# Machine-learning estimates for materials that may not exist (not simulated directly)

| Crystal | Functional | Remark | Static dielectric constant |
|---|---|---|---|
| amorphous ZnO–B₂O₃–GeO₂ (67.5 mol% ZnO, 20.5 mol% B₂O₃, 12 mol% GeO₂) | ML-DFT (r2SCAN) | a learned potential made the glass | 9.2 |
| amorphous In₂O₃–Al₂O₃–SnO₂ (49.1 mol% In₂O₃, 39.6 mol% Al₂O₃, 11.3 mol% SnO₂) | ML-DFT (r2SCAN) | a learned potential made the glass | 12.9 |
| amorphous Al₂O₃–HfO₂–SrO (65.3 mol% Al₂O₃, 18.2 mol% HfO₂, 16.5 mol% SrO) | ML-DFT (r2SCAN) | a learned potential made the glass | 10.0 |
| amorphous Hf₀.₅Ba₀.₂₄Si₀.₁₈Zr₀.₀₈O₀.₈₄N₀.₆₁ | ML-DFT (r2SCAN) | a learned potential made the glass | 17.0 |
| amorphous MgO–La₂O₃ (94.2 mol% MgO, 5.8 mol% La₂O₃) | ML-DFT (r2SCAN) | a learned potential made the glass | 12.4 |
| amorphous Ge₂₃As₂₆Te₅₁ (at.%) | ML-DFT (r2SCAN) | a learned potential made the glass | 22.1 |
| amorphous Si₀.₄₅Al₀.₃₄Hf₀.₂₁O₀.₇₃N₀.₇₃ | ML-DFT (r2SCAN) | a learned potential made the glass | 10.9 |
| amorphous Ag₄₂Ge₄₃As₁₅ (at.%) | ML-DFT (r2SCAN) | a learned potential made the glass | 24.9 |